{"formula": "monoclinic Mg5In2Ga5", "sg": "C2/m", "xc": "ML-r2SCAN", "Im ε_inter at ħω = 0.75 eV": 105}
{"formula": "Y2AsZn3", "sg": "P-3m1", "xc": "ML-r2SCAN", "Im ε_inter at ħω = 0.75 eV": 26}
{"formula": "orthorhombic Fe6Cu2Ni18Pd9W", "sg": "Cmc21", "xc": "ML-r2SCAN", "Im ε_inter at ħω = 0.75 eV": 64}
{"formula": "CaCd3Al", "sg": "Pa-3", "xc": "ML-r2SCAN", "Im ε_inter at ħω = 0.75 eV": 49}
{"formula": "orthorhombic HfPtNi", "sg": "Cmcm", "xc": "ML-r2SCAN", "Im ε_inter at ħω = 0.75 eV": 43}
{"formula": "tetragonal ZrPd2In5", "sg": "I4/mmm", "xc": "ML-r2SCAN", "Im ε_inter at ħω = 0.75 eV": 32}
{"formula": "tetragonal Y2Pt5Cu2Ge", "sg": "P4/mbm", "xc": "ML-r2SCAN", "Im ε_inter at ħω = 0.75 eV": 51}
{"formula": "tetragonal BaRu2B2", "sg": "I4/mmm", "xc": "ML-r2SCAN", "Im ε_inter at ħω = 0.75 eV": 15}
{"formula": "orthorhombic Nb24In9Cu6IrRh5", "sg": "Immm", "xc": "ML-r2SCAN", "Im ε_inter at ħω = 0.75 eV": 63}
{"formula": "tetragonal Mo4Ir5Fe", "sg": "P4/mmm", "xc": "ML-r2SCAN", "Im ε_inter at ħω = 0.75 eV": 47}
{"formula": "MgSc4GaFe2Rh", "sg": "I4/mmm", "xc": "ML-r2SCAN", "Im ε_inter at ħω = 0.75 eV": 46}
{"formula": "HfCo4Sn6", "sg": "I-42m", "xc": "ML-r2SCAN", "Im ε_inter at ħω = 0.75 eV": 23}
{"formula": "hexagonal Hf4Th2BiAs", "sg": "P-6m2", "xc": "ML-r2SCAN", "Im ε_inter at ħω = 0.75 eV": 40}
{"formula": "CaMnSbP", "sg": "P-1", "xc": "ML-r2SCAN", "Im ε_inter at ħω = 0.75 eV": 13}
{"formula": "trigonal Ba2Ac4Al6Pd3", "sg": "P3", "xc": "ML-r2SCAN", "Im ε_inter at ħω = 0.75 eV": 44}
{"formula": "Ca2Ga3Rh5", "sg": "P-4m2", "xc": "ML-r2SCAN", "Im ε_inter at ħω = 0.75 eV": 50}
{"formula": "orthorhombic RbFeBi2Sb6Au2", "sg": "P222", "xc": "ML-r2SCAN", "Im ε_inter at ħω = 0.75 eV": 30}
{"formula": "orthorhombic ordered YGa1.5In0.5", "sg": "Fmmm", "xc": "ML-r2SCAN", "Im ε_inter at ħω = 0.75 eV": 9}
{"formula": "Zr2CuC", "sg": "Cmcm", "xc": "ML-r2SCAN", "Im ε_inter at ħω = 0.75 eV": 36}
{"formula": "orthorhombic CaB2Pd", "sg": "Pmmn", "xc": "ML-r2SCAN", "Im ε_inter at ħω = 0.75 eV": 23}
{"formula": "orthorhombic B5P4S", "sg": "Immm", "xc": "ML-r2SCAN", "Im ε_inter at ħω = 0.75 eV": 4.3}
{"formula": "orthorhombic Sc4GeSe3", "sg": "Cmmm", "xc": "ML-r2SCAN", "Im ε_inter at ħω = 0.75 eV": 5}
{"formula": "tetragonal Y4MgCu3SnTe8", "sg": "I-42m", "xc": "ML-r²SCAN+rVV10", "Im ε_inter at ħω = 0.75 eV": 3.6}
{"formula": "Zr6RuIn", "sg": "R-3", "xc": "ML-r2SCAN", "Im ε_inter at ħω = 0.75 eV": 62}
{"formula": "orthorhombic Ag14AuZn", "sg": "Amm2", "xc": "ML-r2SCAN", "Im ε_inter at ħω = 0.75 eV": 32}
{"formula": "cubic Mo12NiSi3", "sg": "Fm-3", "xc": "ML-r2SCAN", "Im ε_inter at ħω = 0.75 eV": 70}
{"formula": "Mg2Pt2Fe", "sg": "Immm", "xc": "ML-r2SCAN", "Im ε_inter at ħω = 0.75 eV": 29}
{"formula": "hexagonal CaCu2SnB2Rh2", "sg": "P63/mmc", "xc": "ML-r2SCAN", "Im ε_inter at ħω = 0.75 eV": 32}
{"formula": "Ca7TiCoRhF5", "sg": "Cmmm", "xc": "ML-r2SCAN", "Im ε_inter at ħω = 0.75 eV": 9}
{"formula": "rhombohedral LaEuYZnGa", "sg": "R3m", "xc": "ML-r2SCAN", "Im ε_inter at ħω = 0.75 eV": 45}
{"formula": "rhombohedral Sn2SbCa", "sg": "R-3m", "xc": "ML-r2SCAN", "Im ε_inter at ħω = 0.75 eV": 51}
{"formula": "rhombohedral Sc4Ir2ZnGa", "sg": "R-3m", "xc": "ML-r2SCAN", "Im ε_inter at ħω = 0.75 eV": 48}